Estimated by a model fitted to DFT

A vacancy left by a missing In atom directly beside B occupying one In site in zinc-blende InP was studied in surrogate HSE06, where its binding energy (positive if they attract) (B_In(0) + v_In(-3) → B_In–v_In(-3)) equals 0.05 eV.
Within ML-predicted HSE06, a complex of a S atom occupying a C site and a Ni atom at an interstitial site in diamond is found to have a binding energy associated with S_C(+1) + Ni_i(0) → S_C–Ni_i(+1) of 1.45 eV.
Within ML-estimated HSE06, the N-on-C substitution with La on the C sublattice as its nearest neighbour in 4H-SiC [P63mc] (remark: shallow levels aren't counted) is found to have a ε(+2/+1) referenced to the valence band edge of 1.16 eV.
The Co_i-Fe_i complex in 2H-AlN was studied in ML-HSE06, where its binding energy (positive if they attract) (Co_i(+1) + Fe_i(+1) → Co_i–Fe_i(+2)) equals -0.26 eV.
Within ML-estimated r2SCAN, Al migration by the vacancy mechanism in ZrO2 [P42/nmc] (tetragonal, on Zr's site, paired with a vacancy of Zr, charge -5) is found to have a migration barrier of 2.67 eV.
A nearest-neighbor pair of strontium replacing a hafnium atom and sulfur replacing an oxygen atom in polar orthorhombic HfO2 was studied in estimated HSE06 (remark: shallow levels aren't counted), where its (-3/-4) level measured from the valence band maximum equals 6.06 eV.
One Ga atom in place of a host Zn atom and an extra Na atom between lattice sites side by side in sphalerite ZnSe was studied in estimated HSE06 (remark: shallow levels aren't counted), where its +2/0 ionization level above the VBM equals 1.95 eV.
C on Ge's site next to a vacancy of Ge in rutile GeO2 [P42/mnm] was studied in ML-HSE06, where its binding energy (positive if they attract) (C_Ge(0) + v_Ge(-3) → C_Ge–v_Ge(-3)) equals 1.36 eV.
C occupying one O site paired with a single O vacancy at nearest-neighbour distance in tetragonal SrTiO3 was studied in ML-estimated HSE06, where its pair binding energy (C_O(+6) + v_O(+2) → C_O–v_O(+8)) equals -0.16 eV.
I in interstitial configuration in charge state +1 in wurtzite BeO was studied in estimated HSE06, where its migration energy equals 1.7 eV.
The Sr_Zn-V_Zn pair in charge state -2 in ZnS [F-43m] (zinc-blende) was studied in ML-HSE06, where its energy barrier for diffusion (excluding formation) equals 1.74 eV.
Co(i) [+3] in GaN [P63mc] (wurtzite) was studied in estimated HSE06, where its energy barrier for diffusion (excluding formation) equals 2.07 eV.
A nitrogen interstitial beside carbon substituting for oxygen in β-Ga2O3 was studied in ML-predicted HSE06, where its binding energy (positive if they attract) (C_O(0) + N_i(0) → C_O–N_i(0)) equals 1.67 eV.
Within ML-predicted HSE06, Sb at a site normally held by Mo in the first coordination shell of Sr occupying one Mo site in 2H-MoS2 [P63/mmc] is found to have a binding energy with pair and constituents neutral of 0.58 eV.
The +1 state of Ge_i in zinc-blende GaP was studied in ML-predicted HSE06, where its migration barrier equals 1 eV.
The Cd_In substitutional defect immediately neighbouring substitutional Na on the In site in bixbyite In2O3 was studied in surrogate HSE06, where its binding energy with pair and constituents neutral equals 1.08 eV.
Within ML-HSE06, an In_Si substitution beside Ag substituting for Si in silicon (remark: shallow levels aren't counted) is found to have a E(0/-1) − E_VBM of 0.67 eV.
Within surrogate HSE06, the Sb_Si substitutional defect with one Sc atom in place of a host Hf atom as its nearest neighbour in hafnon, HfSiO4 (remark: shallow levels aren't counted) is found to have an energy of the 0/-2 transition above the valence band top of 5.05 eV.
The Ge-on-W substitution paired with La substituting for W at nearest-neighbour distance in 2H-WSe2 [P63/mmc] was studied in ML-estimated HSE06, where its energy gain upon Ge_W(0) + La_W(-1) → Ge_W–La_W(-1) equals 0.6 eV.
A C_i interstitial paired with an extra, interstitial Na atom in bixbyite Y2O3 was studied in estimated HSE06 (remark: shallow levels aren't counted), where its (+5/+3) level measured from the valence band maximum equals 2.06 eV.
Within ML-predicted HSE06, a vacancy of Si next to interstitial Ge in SiGe, ordered as zinc blende (the real alloy is random) is found to have a complex binding energy, v_Si(-1) + Ge_i(+2) → v_Si–Ge_i(+1) of 2.74 eV.
Li on Al's site next to a vacancy of Al in α-Al2O3 [R-3c] was studied in ML-HSE06, where its binding energy (positive if they attract) (Li_Al(-2) + v_Al(-3) → Li_Al–v_Al(-5)) equals -1.96 eV.
Fe on Zr's site next to Si on Hf's site in Hf0.5Zr0.5O2 in hafnia's polar orthorhombic form, with Hf and Zr in alternate (001) planes was studied in ML-predicted HSE06, where its binding energy for Fe_Zr(0) + Si_Hf(+1) → Fe_Zr–Si_Hf(+1) equals 0.36 eV.
A Fe atom occupying an In site next to substitutional Li on the Zn sublattice in crystalline InGaZnO4, with Ga and Zn ordered in rows was studied in ML-estimated HSE06, where its binding energy (positive if they attract) (Fe_In(+1) + Li_Zn(0) → Fe_In–Li_Zn(+1)) equals 0.28 eV.
Within surrogate HSE06, the +1 state of I atom at an interstitial site in Ge [Fd-3m] (diamond-cubic) is found to have a migration barrier of 1.75 eV.
Within ML-predicted HSE06, K(i)^+1 in fluorite CaF2 is found to have a migration barrier of 1.98 eV.
Within ML-predicted r2SCAN, Fe interstitial in the +3 charge state in ZnO (wurtzite) is found to have a rate-limiting migration barrier of 0.81 eV.
Within ML-HSE, lithium in an interstitial position complexed with vanadium in an interstitial position in β-Si₃N₄ (remark: shallow levels aren't counted) is found to have a charge-state transition level (1−/2−) referenced to the VBM of 5.64 eV.
Mn on N moving with a neighbouring V_N in TaN (WC-type) was studied in estimated r2SCAN, where its migration barrier equals 4.42 eV.
Within ML-HSE06, the In-on-Ga substitution next to Si at a site normally held by Ga in zinc-blende GaAs is found to have a binding energy when E_F lies at mid-gap of 0.02 eV.
A complex of a Ge atom occupying a Ga site and a N atom occupying a Sb site in zinc-blende GaSb was studied in ML-predicted HSE06 (remark: shallow levels aren't counted), where its thermodynamic +1/0 level above the valence band equals 0.51 eV.
Within ML-HSE06, Ti on La's site next to Zn on La's site in hexagonal La2O3 is found to have a fixed-charge binding energy for Ti_La(-1) + Zn_La(-3) → Ti_La–Zn_La(-4) of 0.17 eV.